Estimated by a model fitted to DFT

1. VB2(10-12) deposited on Bi(01-12): surrogate r2SCAN+rVV10 W_sep 2.19 J/m²